Estimates, from a fitted model

compound | ML-estimated Young's modulus [GPa]
DyZrTaTiNbC5: 391
La0.05Sm0.95: 48.6
Ti0.9W0.1C: 480
Ti0.88W0.12C: 485
Nd2Ge2O7 [C2/m]: 140
HfP4N4F: 123
Ca2B5: 178
MoZrTi [Im-3m]: 99
K3TbGe2O7 [P6_3/mcm]: 80
Ti0.43Nb0.57C: 512
Hf0.4Ta0.6C0.94: 502
CdAl4Sb4Te: 66
Zr0.6Mo0.4C0.96: 431
In0.02Ga0.98N: 276
Ga4Fe2Mo: 179
Bi3NbO7: 110
NbSi0.0776C0.8924: 433
Bi0.93Sb1.07S3: 43.1
CaPd3: 115
Ti1.872Hf0.6Al1.512Si0.016: 166
HfNbCN: 459
OZr4InS4: 121
Ne0.9Tm0.1: 8.6
Ti0.19Zr0.81B2: 522